Learned estimates of DFT results (not calculations).

## PuPdLi₄O₆ [C2, #5]
ML-r2SCAN+U and HSE06 results
size of hydrostatic d: 1.57 pC/N

## Zn2VP3 [Cmc21]
ML-DFT-r2SCAN results
size of hydrostatic d: 0.59 pC/N